Estimated by a model fitted to DFT

crystal  system  method  remark  E_C − ε(+3/+1) [eV]
monoclinic HfO2  nearest-neighbor pair of Si substituting for O and Al on the Hf site  ML-predicted HSE06  shallow levels aren't counted  2.62